ML estimates for known or invented materials (not first-principles results)

Formula	Theory	Remark	E_form [eV atom⁻¹]
amorphous Te31As11S58	ML-r2SCAN+D3	a learned potential made the glass	0.04
amorphous Ge₂₃Sb₂₄Te₅₃ (at.%)	ML-r2SCAN+D3	a learned potential made the glass	0.03
amorphous Si₀.₈Ta₀.₂O₁.₅₃N₀.₃₈	ML-DFT-r2SCAN	a learned potential made the glass	-2.45
amorphous Si44Al27Sc24Mg5 oxynitride with 13% N	ML-DFT-r2SCAN	a learned potential made the glass	-2.88
amorphous As36Si13S41Se10	ML-r2SCAN+D3	a learned potential made the glass	-0.23
amorphous Ga₂O₃–SrO (40.8 mol% Ga₂O₃, 59.2 mol% SrO)	ML-DFT-r2SCAN	a learned potential made the glass	-2.59
amorphous As45S55	ML-r2SCAN+D3	a learned potential made the glass	-0.05
amorphous Se69La23Mg8 oxide	ML-DFT-r2SCAN	a learned potential made the glass	-2.05
amorphous Si₀.₉₄Sc₀.₀₆O₁.₇₂N₀.₁₇	ML-DFT-r2SCAN	a learned potential made the glass	-2.74
amorphous Si₁₉As₁₆S₆₅ (at.%)	ML-r2SCAN+D3	a learned potential made the glass	-0.39
amorphous SiO₂–Al₂O₃–La₂O₃–MgO (87.6 mol% SiO₂, 4.3 mol% Al₂O₃, 3.8 mol% La₂O₃, 4.3 mol% MgO)	ML-DFT-r2SCAN	a learned potential made the glass	-2.99
amorphous Si₆₆As₈Te₁₆S₁₀ (at.%)	ML-r2SCAN+D3	a learned potential made the glass	-0.15
amorphous SiO₂–Al₂O₃–Ta₂O₅ (78.8 mol% SiO₂, 13.9 mol% Al₂O₃, 7.3 mol% Ta₂O₅)	ML-DFT-r2SCAN	a learned potential made the glass	-2.94
amorphous Al₂O₃–SiO₂–Sc₂O₃–Y₂O₃ (29.1 mol% Al₂O₃, 50.7 mol% SiO₂, 14.9 mol% Sc₂O₃, 5.2 mol% Y₂O₃)	ML-DFT-r2SCAN	a learned potential made the glass	-3.21
amorphous Si₀.₅₃La₀.₃₂Al₀.₁₅O₀.₉₄N₀.₅₅	ML-DFT-r2SCAN	a learned potential made the glass	-2.50
amorphous Si₀.₆Mg₀.₄O₀.₈N₀.₅₃	ML-DFT-r2SCAN	a learned potential made the glass	-2.14
amorphous Al39Se34La27 oxynitride with 34% N	ML-DFT-r2SCAN	a learned potential made the glass	-2.27
amorphous Ge₇Sb₃Se₉₀ (at.%)	ML-r2SCAN+D3	a learned potential made the glass	0.02
amorphous Si₂₈Se₇₂ (at.%)	ML-r2SCAN+D3	a learned potential made the glass	-0.33
amorphous SiO₂–SrO (82 mol% SiO₂, 18 mol% SrO)	ML-DFT-r2SCAN	a learned potential made the glass	-2.99
amorphous La₀.₅₂Si₀.₃₁Y₀.₁₇O₁.₂N₀.₃	ML-DFT-r2SCAN	a learned potential made the glass	-3.06
amorphous Si₀.₃₉Ta₀.₃₃Y₀.₂₈O₁.₄₇N₀.₃₇	ML-DFT-r2SCAN	a learned potential made the glass	-2.76
amorphous Al₂O₃–SiO₂–Y₂O₃–Sc₂O₃ (69 mol% Al₂O₃, 23 mol% SiO₂, 6.2 mol% Y₂O₃, 1.8 mol% Sc₂O₃)	ML-DFT-r2SCAN	a learned potential made the glass	-3.16
amorphous La₂O₃–SiO₂–Ta₂O₅ (43 mol% La₂O₃, 43.8 mol% SiO₂, 13.3 mol% Ta₂O₅)	ML-DFT-r2SCAN	a learned potential made the glass	-3.41